Neither calculated nor measured, every value below is a machine-learned model's estimate of what the named method would find. Some random noise has been added.

Based on ML-r²SCAN, the interfacial work of separation (both surfaces relaxed, impurity retained by the one that binds it more strongly) for Pt3Sn (111) on magnesium fluoride (101) with Cr impurities at 3.0e14 cm⁻² between them (remark: not checked against measurements) is estimated at 0.3 J/m2.
According to ML-r²SCAN, the relaxed adhesion energy (work per area to split the interface, minimized over which surface keeps the impurity) for a film of gallium (010) on corundum-type alumina (01-12) with 8.2 atoms/nm² of B at the interface (remark: not checked against measurements) equals 0.2 J/m2.
ML-r²SCAN relaxed work of separation for iron (110) in contact with Hf-terminated strontium hafnate (010) across an interface containing 8.3 atoms of O per square nanometre (remark: not checked against measurements): 0.8 J/m2.
Entry for the zinc (0001)/V-terminated trivanadium silicide (111) interface after the addition of 5.3e14 atoms/cm² of O (remark: not checked against measurements): ML-r²SCAN work of separation after relaxation = 1.3 J/m2.
Note that the ML-r2SCAN+rVV10 relaxed separation work (lower of the values for leaving the impurity on the film or on the substrate) for the interface between platinum (001) and tungsten trioxide (010) containing P at a coverage of 0.38 ML (remark: this method failed a lab check: a work of adhesion's change between two substrates) is about 0.5 J/m2.
The table lists the ML-r2SCAN+rVV10 relaxed separation energy per unit area for potassium (110) deposited over 9.6e14 atoms/cm² of F on Ti-terminated Ti2AlN (0001) (remark: this method has passed no lab check, and failed one on pairs that react) as about 0.72 J/m2.
The relaxed work of adhesion obtained with ML-r2SCAN+rVV10 for the tantalum (110)/MoSi-terminated trimolybdenum silicide (001) interface with 4.2 C atoms per square nanometre (remark: this method has passed no lab check, and failed one on pairs that react) is 4.06 J/m2.
The ML-r2SCAN+rVV10 value of the relaxed work of adhesion for the Pt3Sn (111)/yttrium disilicate (110) interface with F at a coverage of 0.71 ML (remark: this method failed a lab check: a work of adhesion's change between two substrates) is 1.6 J/m2.
The ML-r2SCAN+rVV10 prediction for the relaxed work of separation (cost per unit area of detaching the film, with the impurity on the more favourable face) of aluminum (111) on hafnium disilicide (101) with 0.80 ML of O between them (remark: this method has passed no lab check, and failed one on pairs that react) is about 0.68 J/m2.
ML-r2SCAN+rVV10 puts the work of separation (relaxed separated slabs minus the joined interface, per unit area, with the impurity on its preferred side) for titanium nitride (110) covered first with C at 2.6 atoms per nm² and then with potassium (110) (remark: this method has passed no lab check, and failed one on pairs that react) at 1.39 J/m2.
The relaxed work of separation (cost per unit area of detaching the film, with the impurity on the more favourable face) for nickel (111) deposited over P at 7.8 atoms per nm² on corundum-type gallium oxide (0001) (remark: this method failed a lab check: a work of adhesion's change between two substrates), according to ML-r2SCAN+rVV10, is about 0.9 J/m2.
Entry for silver (111) bonded to W-terminated tungsten carbide (0001) with Si at 0.43 monolayer coverage in between (remark: not checked against measurements): ML-r²SCAN interfacial work of separation = 1.6 J/m2.
Within ML-r2SCAN+rVV10, the impurity-modified work of separation for the interface between cobalt aluminide (110) and C54-type titanium disilicide (001) containing 6.4e14 H atoms per square centimetre (remark: this method has passed no lab check, and failed one on pairs that react) comes to 2.6 J/m2.
Q: What is the ML-r2SCAN+rVV10 work of separation (relaxed separated slabs minus the joined interface, per unit area, with the impurity on its preferred side) for titanium aluminide (101) in contact with calcium fluoride (111) across an interface containing Cl at an areal density of 8.9 nm^-2 (remark: this method failed a lab check: a work of adhesion's change between two substrates)? A: 0.29 J/m2.
The value we adopt for the ML-r2SCAN+rVV10 film-substrate work of separation (including relaxation, with the impurity remaining on the surface where it is more stable) of the indium (101)/strontium oxide (001) stack with 4.2e14 atoms/cm² of Al between the layers (remark: this method failed a lab check: a work of adhesion's change between two substrates) is 1.1 J/m2.
Here the interfacial work of separation for gallium (010) bonded to magnesium fluoride (100) with an amount of Cl equivalent to 0.82 ML in between (remark: this method failed a lab check: a work of adhesion's change between two substrates) is given by ML-r2SCAN+rVV10 as 0.3 J/m2.
